These calculated values have been blurred a little, so none is exact

When the nearest-neighbour configuration of the Ga monovacancy and a single Mg atom replacing Ga in zinc-blende GaAs (space group F-43m) is calculated with approximate HSE06 (remark: Mg_Ga–v_Ga(0) can rearrange into a lower defect; the host may rearrange around Mg_Ga–v_Ga(0); Mg_Ga–v_Ga can rearrange into a lower defect; v_Ga can rearrange into a lower defect), the defect-pair binding energy for Mg_Ga(-1) + v_Ga(0) + h⁺ → Mg_Ga–v_Ga(0) is 1.21 eV.

We ran approximate HSE06 on La occupying one Hf site and Si at a site normally held by Hf side by side in polar orthorhombic HfO2 (remark: the host may rearrange around La_Hf–Si_Hf(+1)) and found that its fixed-charge binding energy for La_Hf(0) + Si_Hf(+1) → La_Hf–Si_Hf(+1) is 0.52 eV.